{"compound": "V₂Hf₆OF₁₆", "space_group": "No. 87", "method": "ML-r2SCAN", "electronic part of the relative permittivity at the r²SCAN level": 4.05}
{"compound": "Tl(0001)/single-layer phosphorene contact", "method": "ML-r²SCAN+rVV10 with HSE06 band edges", "remark": "this method failed a lab check", "n-type barrier height [eV]": 0.29}